## trigonal As₄GeS₇ (0001) (P-3m1, #164)
ML-r2SCAN+rVV10 results
surface energy: 0.17 J/m²

## tetragonal ZnSc₂BaS₅ (I4/mcm, #140), at a temperature of 300 K
ML-DFT-r2SCAN results
isotopically pure lattice thermal conductivity: 1.84 W/(m K)

## Ba3Sr3VGe8 (I-4)
ML-DFT-r2SCAN results
shear modulus: 27.5 GPa

## β-Al₁.₂₅In₀.₂₅Ga₀.₅O₃/β-Al₁.₂₅In₀.₅Ga₀.₂₅O₃ heterojunction, strained to β-Ga₂O₃ (010)
an ML model of a dielectric-dependent hybrid + SOC results
remark: this method failed a lab check
electron barrier from the first layer into the second: -0.35 eV

## rhombohedral Rh₃La₄Se (R-3m, #166)
ML-DFT-r2SCAN results
formation energy: -1.08 eV per atom

## ZrSi(010) grown on Cu₂MgSiS₄(110)
ML-r2SCAN+rVV10 results
remark: this method failed a lab check
work of separation: 0.86 J/m²

## monoclinic Sn₄Cs₂O₉ (C2/m, #12)
ML-DFT-HSE06 results
electronic permittivity: 3.25

## monoclinic GdSiF₇ (P2₁/m, #11)
ML-DFT-r2SCAN results
remark: without LO-TO splitting
highest zone-center phonon: 803 cm⁻¹

## CuAu4 (R-3m), (01-15) surface
ML-DFT-r2SCAN results
work function: 5.06 eV

## GaAs–a-Sc₂Si₂O₇ interface
ML-r2SCAN with hybrid band edges results
remark: a learned potential made the glass; this method failed a lab check
electron barrier: 2.82 eV

## AlAs₀.₅₆₂₅P₀.₄₃₇₅/GaAs₀.₅P₀.₅ heterojunction, strained to GaAs₀.₈₇₅Sb₀.₁₂₅ (001)
ML-HSE06 + SOC results
remark: this method failed a lab check
hole barrier from the first layer into the second: -0.58 eV

## monoclinic Si₃B₁₀C (20-1) (Cm, #8), from the bulk band edges
ML-DFT-HSE06 results
ionization energy: 6.03 eV

## tetragonal Ra₂SiS₄ (P-4n2, #118)
ML-DFT-r2SCAN results
shear modulus: 17.0 GPa

## a-SiO₂/a-HfO₂ interface with TbO_x interlayer (Tb dose 3.6×10¹⁴ cm⁻²)
ML-DFT-r2SCAN results
remark: a learned potential made the glass; this method failed a lab check; the HfO2 is largely crystalline
threshold shift: -0.410 V

## interface between NiP₃ and CdTe(001)
ML-DFT-r2SCAN results
interface energy: 0.89 J/m²

## monoclinic Hf₃Cd₂O₈ (C2/m, #12)
ML-r2SCAN+U and HSE06 results
electronic permittivity: 3.81